Estimated by a model fitted to DFT

Compound & Theory & Remark & Result \\
\hline
Hf(0001)–VC(001) interface & surrogate r2SCAN+rVV10 & this method has passed no lab check, and failed one on pairs that react & reversible work per unit area to separate the interface into two free surfaces 4.25 J/m^2 \\
rhombohedral Ni3S2(10-11)/cubic HfRu(110) interface & surrogate r2SCAN+rVV10 & - & work per unit area to separate the interface into two free surfaces 2.97 J/m^2 \\